Estimated by a model fitted to DFT

Compound & System & Theory & Pair binding energy (O_Ga′ + Mnᵢ• ⇌ (O_Ga-Mnᵢ)×, positive if bound) [eV] \\
\hline
β-gallium oxide & defect pair of an oxygen antisite on the gallium site and a manganese interstitial defect & ML-predicted HSE06 & 3.6 \\